Estimates from a network trained on simulations for materials that may not exist (not simulated directly).

At the ML-r2SCAN level, 6H-SiC(000-1) with a HfGe2 overlayer shows an interface energy of 1.45 J/m².
According to ML-r2SCAN, InP(110) with a VNi3 overlayer has an interface energy of 0.56 J/m².